Machine-learning estimates, not calculations

Task: estimate the ML-HSE06 result for the O_Al-Sb_Al complex in alpha-Al2O3 (space group R-3c) (remark: shallow levels aren't counted).
Answer: ε(+1/0) above the valence band maximum 4.12 eV